1. amorphous Al2Mg2O5 on monolayer WS2: ML-r2SCAN with hybrid band edges (remark: a learned potential made the glass; this method failed a lab check) CBM of the insulator relative to the semiconductor 2.49 eV
2. a-Ga₀.₆La₀.₄O₁.₅/germanium interface: ML-r2SCAN with hybrid band edges (remark: a learned potential made the glass; this method failed a lab check) CBM of the insulator relative to the semiconductor 1.77 eV
3. a-Si₀.₆Ga₀.₄O₁.₅₄N₀.₁₇/gallium nitride interface: ML-r2SCAN with hybrid band edges (remark: a learned potential made the glass; this method failed a lab check) CBM of the insulator relative to the semiconductor 2.30 eV
4. a-BeO/gallium arsenide interface: ML-r2SCAN with hybrid band edges (remark: a learned potential made the glass; this method failed a lab check) CBM of the insulator relative to the semiconductor 3.48 eV
5. a-Lu₂Zr₂O₇/gallium nitride interface: ML-r2SCAN with hybrid band edges (remark: a learned potential made the glass; this method failed a lab check) CBM of the insulator relative to the semiconductor 1.51 eV
6. a-B₀.₉Ta₀.₁O₁.₆/gallium nitride interface: ML-r2SCAN with hybrid band edges (remark: a learned potential made the glass; this method failed a lab check) CBM of the insulator relative to the semiconductor 3.37 eV
7. amorphous Si0.8Zn0.2O1.8 on Si3Ge: ML-r2SCAN with hybrid band edges (remark: a learned potential made the glass; this method failed a lab check) CBM of the insulator relative to the semiconductor 2.40 eV
8. a-B₂Si₂O₇/gallium arsenide interface: ML-r2SCAN with hybrid band edges (remark: a learned potential made the glass; this method failed a lab check) CBM of the insulator relative to the semiconductor 4.18 eV
9. a-Hf₀.₉Ca₀.₁O₁.₉/indium phosphide interface: ML-r2SCAN with hybrid band edges (remark: a learned potential made the glass; this method failed a lab check) CBM of the insulator relative to the semiconductor 2.71 eV
10. a-Ti₀.₅Y₀.₅O₁.₀₇N₀.₄₆/gallium nitride interface: ML-r2SCAN with hybrid band edges (remark: a learned potential made the glass; this method failed a lab check) CBM of the insulator relative to the semiconductor 0.68 eV
11. a-Ta₀.₆Er₀.₄O₂.₁/4H-SiC interface: ML-r2SCAN with hybrid band edges (remark: a learned potential made the glass; this method failed a lab check; 4f levels left out) CBM of the insulator relative to the semiconductor 0.32 eV
12. a-Al₀.₉Ho₀.₁O₁.₂₉N₀.₁₄/InGaP₂ interface: ML-r2SCAN with hybrid band edges (remark: a learned potential made the glass; this method failed a lab check; 4f levels left out) CBM of the insulator relative to the semiconductor 2.12 eV
13. a-Ga₀.₈Sr₀.₂O₁.₀₂N₀.₂₅/4H-SiC interface: ML-r2SCAN with hybrid band edges (remark: a learned potential made the glass; this method failed a lab check) CBM of the insulator relative to the semiconductor -0.87 eV
14. a-Dy₂Si₂O₇/indium arsenide interface: ML-r2SCAN with hybrid band edges (remark: a learned potential made the glass; this method failed a lab check; 4f levels left out) CBM of the insulator relative to the semiconductor 4.07 eV
15. a-Al₀.₈La₀.₂O₁.₀₉N₀.₂₇/4H-SiC interface: ML-r2SCAN with hybrid band edges (remark: a learned potential made the glass; this method failed a lab check) CBM of the insulator relative to the semiconductor 0.80 eV
16. a-AlLaO₃/tungsten diselenide monolayer interface: ML-r2SCAN with hybrid band edges (remark: a learned potential made the glass; this method failed a lab check) CBM of the insulator relative to the semiconductor 2.60 eV